ML-r²SCAN+rVV10 with HSE06 band edges gives R-3m KBiS2(11-20) on Cmce P(010) a valence band lineup (KBiS$_{2}$ measured from P) of -0.97 eV. ML-r²SCAN+rVV10 with HSE06 band edges gives Pm-3m Ca3SnO(100) on F-43m InSb(100), fit 2 a valence band lineup (Ca$_{3}$SnO measured from InSb) of 0.91 eV. ML-r²SCAN+rVV10 with HSE06 band edges gives orthorhombic perovskite BaTiO$_{3}$ (010)/rhombohedral AgScO$_{2}$ (01-12) a valence band lineup (BaTiO$_{3}$ measured from AgScO$_{2}$) of -1.50 eV. ML-r²SCAN+rVV10 with HSE06 band edges gives rhombohedral CdCl$_{2}$ (0001)/rhombohedral MoS$_{2}$ (0001) a valence band lineup (CdCl$_{2}$ measured from MoS$_{2}$) of -3.13 eV. ML-r²SCAN+rVV10 with HSE06 band edges gives orthorhombic SrHfO$_{3}$ (001)/orthorhombic perovskite BaTiO$_{3}$ (010), coincidence cell 3 a valence band lineup (SrHfO$_{3}$ measured from BaTiO$_{3}$) of -0.17 eV. ML-r²SCAN+rVV10 with HSE06 band edges predicts that tetragonal CaHI (001)/cubic GaAs (111)A, coincidence cell 3 has a valence band lineup (CaHI measured from GaAs) of -2.28 eV. ML-r²SCAN+rVV10 with HSE06 band edges gives cubic Bi$_{4}$Si$_{3}$O$_{12}$ (110)/cubic ZnFe$_{2}$O$_{4}$ (100) a valence band lineup (Bi$_{4}$Si$_{3}$O$_{12}$ measured from ZnFe$_{2}$O$_{4}$) of -0.31 eV. ML-r²SCAN+rVV10 with HSE06 band edges gives tetragonal SrS$_{2}$ (001)/cubic PbTe (100) a valence band lineup (SrS$_{2}$ measured from PbTe) of -0.88 eV. ML-r²SCAN+rVV10 with HSE06 band edges gives cubic K$_{2}$O (111)/cubic ZnS (110) a valence band lineup (K$_{2}$O measured from ZnS) of 2.75 eV. ML-r²SCAN+rVV10 with HSE06 band edges predicts that cubic ScPdSb (110)/trigonal CaMg$_{2}$As$_{2}$ (10-11) has a valence band lineup (ScPdSb measured from CaMg$_{2}$As$_{2}$) of 1.08 eV. ML-r²SCAN+rVV10 with HSE06 band edges predicts that Pnma LaFeO3(110) on R-3c AlF3(01-12) has a valence band lineup (LaFeO$_{3}$ measured from AlF$_{3}$) of 4.26 eV. ML-r²SCAN+rVV10 with HSE06 band edges predicts that MoSi2-type OsAl$_{2}$ (101)/anosovite-type Ta$_{3}$N$_{5}$ (001), coincidence cell 3 has a valence band lineup (OsAl$_{2}$ measured from Ta$_{3}$N$_{5}$) of 2.00 eV. ML-r²SCAN+rVV10 with HSE06 band edges gives orthorhombic As$_{2}$O$_{5}$ (100)/hexagonal AlN (10-10) a valence band lineup (As$_{2}$O$_{5}$ measured from AlN) of -1.58 eV. ML-r²SCAN+rVV10 with HSE06 band edges predicts that orthorhombic V$_{2}$MoO$_{8}$ (100)/cubic MgAl$_{2}$O$_{4}$ (100) has a valence band lineup (V$_{2}$MoO$_{8}$ measured from MgAl$_{2}$O$_{4}$) of 0.96 eV. ML-r²SCAN+rVV10 with HSE06 band edges predicts that LiCoO2(10-14) (R-3m) with a La2O3(110) (Ia-3) overlayer has a valence band lineup (La$_{2}$O$_{3}$ measured from LiCoO$_{2}$) of -0.40 eV. ML-r²SCAN+rVV10 with HSE06 band edges predicts that Fm-3m KF(100) on Imma Ca3SiO(121) has a valence band lineup (KF measured from Ca$_{3}$SiO) of -7.18 eV. ML-r²SCAN+rVV10 with HSE06 band edges gives cubic MgS (100)/α-CaF$_{2}$ (110) a valence band lineup (MgS measured from CaF$_{2}$) of 4.84 eV. ML-r²SCAN+rVV10 with HSE06 band edges gives trigonal La$_{2}$O$_{2}$Se (01-11)/rhombohedral SbI$_{3}$ (0001) a valence band lineup (La$_{2}$O$_{2}$Se measured from SbI$_{3}$) of 1.14 eV. ML-r²SCAN+rVV10 with HSE06 band edges predicts that tetragonal ThOS (001)/rhombohedral AlF$_{3}$ (01-12) has a valence band lineup (ThOS measured from AlF$_{3}$) of 5.58 eV. ML-r²SCAN+rVV10 with HSE06 band edges gives P63/m Si3N4(10-10) on R-3 Ba2BiSbO6(01-12) a valence band lineup (Si$_{3}$N$_{4}$ measured from Ba$_{2}$BiSbO$_{6}$) of -0.65 eV. ML-r²SCAN+rVV10 with HSE06 band edges gives rhombohedral KDyS$_{2}$ (10-11)/orthorhombic Si$_{2}$CN$_{4}$ (100) (remark: 4f levels left out) a valence band lineup (KDyS$_{2}$ measured from Si$_{2}$CN$_{4}$) of 0.94 eV. ML-r²SCAN+rVV10 with HSE06 band edges gives Fm-3m RbH(110) on R-3c GaF3(01-12) a valence band lineup (RbH measured from GaF$_{3}$) of 6.56 eV. ML-r²SCAN+rVV10 with HSE06 band edges gives Pbcn BiVO4(001) on C2/c ZnSiO3(110) a valence band lineup (BiVO$_{4}$ measured from ZnSiO$_{3}$) of 0.43 eV. ML-r²SCAN+rVV10 with HSE06 band edges predicts that C2/c ZrMo2O8(001) on P42/mnm SnO2(100) has a valence band lineup (ZrMo$_{2}$O$_{8}$ measured from SnO$_{2}$) of -0.13 eV.